Estimates for ideal, clean interfaces

At the surrogate r2SCAN+rVV10 level, hexagonal Ni$_3$N(10-11)/hexagonal Ti$_2$AlC(0001) shows a work of separation of 4.71 J m⁻².

At the surrogate r2SCAN+rVV10 level, monoclinic Ni$_3$Sn$_4$(100)/tetragonal TiAl$_3$(112) shows a work of separation of 3.01 J m⁻².

At the surrogate r2SCAN+rVV10 level, Pm-3m HoTl(110) on P6/mmm HfB2(0001) shows a work of separation of 3.52 J m⁻².

At the surrogate r2SCAN+rVV10 level, orthorhombic CsS(101)/tetragonal ZrO$_2$(100) shows a work of separation of 0.89 J m⁻².

According to surrogate r2SCAN+rVV10, tetragonal LaOF(100)/cubic RbCl(110) has a work of separation of 0.42 J m⁻².

According to surrogate r2SCAN+rVV10, rock-salt MgO(100)/tetragonal ZrO$_2$(001) has a work of separation of 0.7 J m⁻².

At the surrogate r2SCAN+rVV10 level, hexagonal MgB$_2$(10-10)/rhombohedral CuRhO$_2$(10-14) (remark: this method failed a lab check: work of separation) shows a work of separation of 4.1 J m⁻².

At the surrogate r2SCAN+rVV10 level, rock-salt ErAs(100)/cubic BaSnO$_3$(110) (remark: this method failed a lab check: work of separation) shows a work of separation of 1.41 J m⁻².

At the surrogate r2SCAN+rVV10 level, P63mc ZnO(10-10) on P21/m TiS3(10-1) shows a work of separation of 0.67 J m⁻².

According to surrogate r2SCAN+rVV10, orthorhombic NiSi(001)/CrB-type TaB(111) has a work of separation of 3.8 J m⁻².

At the surrogate r2SCAN+rVV10 level, C2/m TaSb2(20-1) on R-3m CaCN2(01-12) (remark: this method failed a lab check: work of separation) shows a work of separation of 0.35 J m⁻².

At the surrogate r2SCAN+rVV10 level, tetragonal InGaSb$_2$(001) [zincblende (100)]/cubic CdTe(110) shows a work of separation of 0.5 J m⁻².

At the surrogate r2SCAN+rVV10 level, bcc Mo(100)/orthorhombic AuSn$_4$(010) shows a work of separation of 3.48 J m⁻².

At the surrogate r2SCAN+rVV10 level, α2-Ti$_3$Al(0001)/monoclinic Hf$_2$Te(100) shows a work of separation of 2.65 J m⁻².

According to surrogate r2SCAN+rVV10, cubic PdCu$_3$(100)/tetragonal Pd$_4$Se(110) has a work of separation of 3.35 J m⁻².

According to surrogate r2SCAN+rVV10, rhombohedral CuAlO$_2$(01-12)/rock-salt MgO(100) has a work of separation of 1.74 J m⁻².

According to surrogate r2SCAN+rVV10, cubic NaBr(100)/tetragonal SnF$_4$(001) has a work of separation of 0.27 J m⁻².

At the surrogate r2SCAN+rVV10 level, rhombohedral CuInO$_2$(11-20)/orthorhombic SrZrO$_3$(010) shows a work of separation of 1.36 J m⁻².

At the surrogate r2SCAN+rVV10 level, orthorhombic Mo$_2$C(111)/rock-salt KI(100) (remark: this method failed a lab check: work of separation) shows a work of separation of 0.75 J m⁻².

At the surrogate r2SCAN+rVV10 level, P63/mmc Tm(0001) on Fm-3m YB12(111) shows a work of separation of 4.84 J m⁻².

At the surrogate r2SCAN+rVV10 level, cubic VN(100)/cubic HfPdSn(100) (remark: this method failed a lab check: work of separation) shows a work of separation of 1.52 J m⁻².

According to surrogate r2SCAN+rVV10, hexagonal NbN(10-11)/bcc Na(100) has a work of separation of 1.08 J m⁻².

According to surrogate r2SCAN+rVV10, hexagonal Cd(10-10)/trigonal SrMg$_2$Bi$_2$(10-11) (remark: this method failed a lab check: work of separation) has a work of separation of 0.72 J m⁻².

According to surrogate r2SCAN+rVV10, La(001) bonded to VN(110) (remark: this method has passed no lab check, and failed one on pairs that react) has a work of separation of 3.04 J m⁻².

According to surrogate r2SCAN+rVV10, Fm-3m HgF2(110) on C2/m Sb2AsS2(20-1) has a work of separation of 0.79 J m⁻².

At the surrogate r2SCAN+rVV10 level, CaCu5-type ThIr$_5$(0001)/hexagonal Ru(0001) shows a work of separation of 5.7 J m⁻².

At the surrogate r2SCAN+rVV10 level, hexagonal LiPd(0001)/hexagonal MoS$_2$(0001) (remark: this method failed a lab check: work of separation) shows a work of separation of 1.68 J m⁻².

At the surrogate r2SCAN+rVV10 level, cubic Fe(110)/orthorhombic BiInO$_3$(010) (remark: this method failed a lab check: work of separation) shows a work of separation of 2.61 J m⁻².

According to surrogate r2SCAN+rVV10, bcc Ta(110)/rhombohedral Sb(01-15) has a work of separation of 2.63 J m⁻².

According to surrogate r2SCAN+rVV10, bcc Mo(100)/hexagonal Ru$_2$B$_3$(10-10) has a work of separation of 5.2 J m⁻².

At the surrogate r2SCAN+rVV10 level, hexagonal Pm(0001)/orthorhombic AlInN$_2$(010) [wurtzite (10-10)] (remark: this method failed a lab check: work of separation) shows a work of separation of 2.89 J m⁻².

According to surrogate r2SCAN+rVV10, tetragonal FeNi(001)/L12 CuAu$_3$(111) has a work of separation of 3.51 J m⁻².